formula & theory & remark & conduction band offset ΔE_c (positive if lower in the first layer) [eV] \\
\hline
AlP0.9375Sb0.0625/In0.375Ga0.625As0.5625P0.4375 on GaAs0.625P0.375(001) & ML-HSE06 with spin–orbit coupling & this method failed a lab check & 0.26 \\
InAs/Al0.5625Ga0.4375Sb on InP(001) & ML-HSE06 with spin–orbit coupling & this method failed a lab check & 1.07 \\